ML-r2SCAN with hybrid band edges predicts that Dy0.8Zn0.2O1.4 on top of 1L MoTe2 (remark: a learned potential made the glass; this method failed a lab check; 4f levels left out) has a conduction band offset (Dy0.8Zn0.2O1.4 relative to MoTe2) of 2.35 eV. ML-r2SCAN with hybrid band edges gives Ta0.8Hf0.2O2.4 on top of Ga2AsSb (remark: a learned potential made the glass; this method failed a lab check) a conduction band offset (Ta0.8Hf0.2O2.4 relative to Ga2AsSb) of 1.69 eV. ML-r2SCAN with hybrid band edges predicts that P0.8La0.2O2.3 on top of 1L MoS2 (remark: a learned potential made the glass; this method failed a lab check) has a conduction band offset (P0.8La0.2O2.3 relative to MoS2) of 3.38 eV. ML-r2SCAN with hybrid band edges predicts that Zn0.6Y0.4O1.2 on top of GaN (remark: a learned potential made the glass; this method failed a lab check) has a conduction band offset (Zn0.6Y0.4O1.2 relative to GaN) of 0.13 eV. ML-r2SCAN with hybrid band edges predicts that SixHf1−xO2 (x = 0.7) on top of GaSb (remark: a learned potential made the glass; this method failed a lab check) has a conduction band offset (Si0.7Hf0.3O2 relative to GaSb) of 3.47 eV. ML-r2SCAN with hybrid band edges predicts that Ge0.7Hf0.3O1.71N0.19 on top of 4H-SiC (remark: a learned potential made the glass; this method failed a lab check) has a conduction band offset (Ge0.7Hf0.3O1.71N0.19 relative to 4H-SiC) of 0.22 eV. ML-r2SCAN with hybrid band edges predicts that Ti0.8Y0.2O1.9 on top of 4H-SiC (remark: a learned potential made the glass; this method failed a lab check) has a conduction band offset (Ti0.8Y0.2O1.9 relative to 4H-SiC) of -0.41 eV. ML-r2SCAN with hybrid band edges predicts that Er2Sr2O5 on top of GaN (remark: a learned potential made the glass; this method failed a lab check; 4f levels left out) has a conduction band offset (Er2Sr2O5 relative to GaN) of 1.35 eV. ML-r2SCAN with hybrid band edges predicts that Ga0.5Ti0.5O1.5N0.17 on top of 4H-SiC (remark: a learned potential made the glass; this method failed a lab check) has a conduction band offset (Ga0.5Ti0.5O1.5N0.17 relative to 4H-SiC) of -0.17 eV. ML-r2SCAN with hybrid band edges gives Nb0.7Zr0.3O2.35 on top of 4H-SiC (remark: a learned potential made the glass; this method failed a lab check) a conduction band offset (Nb0.7Zr0.3O2.35 relative to 4H-SiC) of -0.15 eV. ML-r2SCAN with hybrid band edges gives La0.6Ta0.4O1.9 on top of SiGe (remark: a learned potential made the glass; this method failed a lab check) a conduction band offset (La0.6Ta0.4O1.9 relative to SiGe) of 2.07 eV. ML-r2SCAN with hybrid band edges predicts that amorphous Ga0.9Hf0.1Se1.13N0.28 on GaN (remark: a learned potential made the glass; this method failed a lab check) has a conduction band offset (Ga0.9Hf0.1Se1.13N0.28 relative to GaN) of 0.78 eV. ML-r2SCAN with hybrid band edges predicts that GaTaO4 on top of 4H-SiC (remark: a learned potential made the glass; this method failed a lab check) has a conduction band offset (GaTaO4 relative to 4H-SiC) of 0.43 eV. ML-r2SCAN with hybrid band edges gives amorphous Al2Sr2O5 on InAlAs2 (remark: a learned potential made the glass; this method failed a lab check) a conduction band offset (Al2Sr2O5 relative to InAlAs2) of 1.76 eV. ML-r2SCAN with hybrid band edges gives Ti0.6Ga0.4O1.8 on top of 4H-SiC (remark: a learned potential made the glass; this method failed a lab check) a conduction band offset (Ti0.6Ga0.4O1.8 relative to 4H-SiC) of -0.07 eV. ML-r2SCAN with hybrid band edges predicts that Y0.6Ta0.4O1.9 on top of 1L MoSe2 (remark: a learned potential made the glass; this method failed a lab check) has a conduction band offset (Y0.6Ta0.4O1.9 relative to MoSe2) of 2.14 eV. ML-r2SCAN with hybrid band edges predicts that NbO1.52N0.65 on top of InP (remark: a learned potential made the glass; this method failed a lab check) has a conduction band offset (Nb1O1.52N0.65 relative to InP) of 0.83 eV. ML-r2SCAN with hybrid band edges gives Sr0.6Ta0.4S1.6 on top of GaN (remark: a learned potential made the glass; this method failed a lab check) a conduction band offset (Sr0.6Ta0.4S1.6 relative to GaN) of 1.19 eV. ML-r2SCAN with hybrid band edges predicts that YLaO3 on top of Ge (remark: a learned potential made the glass; this method failed a lab check) has a conduction band offset (YLaO3 relative to Ge) of 2.64 eV. ML-r2SCAN with hybrid band edges predicts that Si0.8B0.2O1.63N0.18 on top of 4H-SiC (remark: a learned potential made the glass; this method failed a lab check) has a conduction band offset (Si0.8B0.2O1.63N0.18 relative to 4H-SiC) of 3.15 eV. ML-r2SCAN with hybrid band edges gives amorphous Ba2Sc2O5 on SiGe3 (remark: a learned potential made the glass; this method failed a lab check) a conduction band offset (Ba2Sc2O5 relative to SiGe3) of 2.09 eV. ML-r2SCAN with hybrid band edges predicts that Zr0.6Hf0.4Se1.71N0.19 on top of Si3Ge (remark: a learned potential made the glass; this method failed a lab check) has a conduction band offset (Zr0.6Hf0.4Se1.71N0.19 relative to Si3Ge) of 0.94 eV. ML-r2SCAN with hybrid band edges predicts that Mg0.7Pr0.3O1.15 on top of GaN (remark: a learned potential made the glass; this method failed a lab check; 4f levels left out) has a conduction band offset (Mg0.7Pr0.3O1.15 relative to GaN) of 1.18 eV. ML-r2SCAN with hybrid band edges gives ZrxSi1−xO2 (x = 0.9) on top of Si3Ge (remark: a learned potential made the glass; this method failed a lab check) a conduction band offset (Zr0.9Si0.1O2 relative to Si3Ge) of 1.44 eV.